Task: estimate the ML-r2SCAN meta-GGA result for LaBN3H3 (P63/m, No. 176).
Answer: predicted electronic band gap 3.08 eV

Q: What does ML-r2SCAN+rVV10 give for melt-quenched amorphous Si0.47Ca0.35Sr0.18O1.47 (remark: a learned potential made the glass)?
A: The formation energy relative to the pure elements is -3.23 eV/atom.